Rough figures, taken from calculations and perturbed at random.

The table lists the approximate HSE06 partition energy (inside Ge less inside Si0.25Ge0.75) for Ge on (001)-oriented Si0.25Ge0.75 with B occupying Ge or Si lattice sites at the interface (areal density 1.59 × 10¹⁴ cm⁻²) (remark: the alloy is an ordered stand-in) as about -0.15 eV.
We consider vacancy-assisted diffusion of substitutional arsenic on tellurium sites in Te1 Zn1 (1- charge state), for which the approximate r²SCAN top of the highest hop in which the guest moves is about 2.13 eV.
Q: What is the approximate r²SCAN segregation energy (from the interior of In0.5Al0.5P) for Cd in place of Al, Ga or In at the interface of In0.5Al0.5P on In0.5Ga0.5P(001) (0.78×10¹⁴ per cm²)? A: about -0.11 eV.
The approximate HSE06 number for the binding energy (positive if they attract) (between neutral defects) of the oxygen–sulfur complex (O_N–S_N) in Ga1 N1 is about -0.64 eV.
Within approximate r²SCAN, the lowest energy found relative to the nearest pair (charge -1, 4.71 Å apart) for Ga on Ge's site next to a vacancy of Ge in diamond-cubic Ge (Fd-3m) comes to 0.4 eV.
The approximate HSE06 result for the transition level below conduction band (0/-1) of Zr on Si's site next to interstitial O in alpha-quartz SiO2 (P3221) is about 3.9 eV.
Entry for Ge on (001)-oriented Si0.25Ge0.75 with Pb occupying Ge or Si lattice sites at the interface (areal density 1.59 × 10¹⁴ cm⁻²) (remark: the alloy is an ordered stand-in): approximate r²SCAN segregation energy (from the interior of Ge) = about -0.03 eV.
What does approximate r²SCAN give for the migration barrier (in all three dimensions) of beryllium diffusing interstitially in cubic C (No. 227, diamond-cubic, 2+ charge state)? 1.7 eV.
Approximate HSE06 puts the binding energy (positive if they attract) (between neutral defects) for the magnesium–nitrogen complex (Mg_Ga–N_As) in As1 Ga1 at about 0.8 eV.
If approximate HSE06 is used for the carbon–titanium complex (C_O–Ti_Hf) in monoclinic Hf1 O4 Zr1 (No. 7, ordered alloy phase) (remark: the host may rearrange around C_O(+4)), the resulting binding energy (positive if they attract) (Fermi level at mid-gap) is about 1.91 eV.
